{"formula": "palladium disulfide", "sg": "P-6m2", "xc": "ML-HSE", "birefringence": 1.229}
{"formula": "rhodium(III) sulfide", "sg": "R-3c", "xc": "ML-r²SCAN", "birefringence": 0.084}
{"formula": "Pb2MgGe2O7", "sg": "P-421m", "xc": "ML-r²SCAN, of the electrons alone, at long wavelengths", "birefringence": 0.035}
{"formula": "BaCa3Te4", "sg": "Pm-3m", "xc": "ML-r²SCAN and r²SCAN+rVV10", "birefringence": 0.000}
{"formula": "Zn3Sb2Pb12Se3S15", "sg": "P21/c", "xc": "ML-r²SCAN, of the electrons alone, at long wavelengths", "birefringence": 0.125}
{"formula": "Ag2CoGaCl7", "sg": "Imma", "xc": "ML-HSE", "birefringence": 0.037}
{"formula": "CsTh2(AsO4)3", "sg": "C2/c", "xc": "ML-HSE", "birefringence": 0.044}
{"formula": "tellurium trioxide", "sg": "P212121", "xc": "ML-r²SCAN, of the electrons alone, at long wavelengths", "birefringence": 0.091}
{"formula": "LuTaO4", "sg": "C2/m", "xc": "ML-r²SCAN", "birefringence": 0.095}
{"formula": "AuHfO4", "sg": "P-1", "xc": "ML-HSE", "birefringence": 0.611}
{"formula": "cadmium pyrotantalate", "sg": "Fd-3m", "xc": "ML-HSE", "birefringence": 0.000}
{"formula": "strontium chloride", "sg": "C2/m", "xc": "ML-r²SCAN and r²SCAN+rVV10", "birefringence": 0.041}
{"formula": "Ba2Cu2ZrI5", "sg": "C2/m", "xc": "ML-r²SCAN", "birefringence": 0.463}
{"formula": "NbPO2F6", "sg": "Pmm2", "xc": "ML-r²SCAN and r²SCAN+rVV10", "birefringence": 0.082}
{"formula": "calcium peroxide", "sg": "C2/c", "xc": "ML-HSE", "birefringence": 0.148}
{"formula": "Pb2ZrGeO6", "sg": "R3m", "xc": "ML-HSE", "birefringence": 0.024}
{"formula": "MgIn2F8", "sg": "C2/m", "xc": "ML-HSE", "birefringence": 0.031}
{"formula": "mercuric chromate", "sg": "Pnma", "xc": "ML-r²SCANh, of the electrons alone, at long wavelengths", "birefringence": 0.162}
{"formula": "As2P4S13", "sg": "R3m", "xc": "ML-r²SCAN+rVV10 and HSE06", "birefringence": 0.356}
{"formula": "KIn3Cl4", "sg": "R3m", "xc": "ML-r²SCAN and r²SCAN+rVV10", "birefringence": 0.086}
{"formula": "Y3Ga3P6Se8S16", "sg": "Pnc2", "xc": "ML-r²SCAN and r²SCAN+rVV10", "birefringence": 0.124}
{"formula": "SrSc2Si3O10", "sg": "Cm", "xc": "ML-HSE", "birefringence": 0.034}
{"formula": "YAlCF2", "sg": "P3m1", "xc": "ML-r²SCAN", "birefringence": 0.487}
{"formula": "TaCu2Ag3SeS7", "sg": "P-42m", "xc": "ML-HSE", "birefringence": 0.060}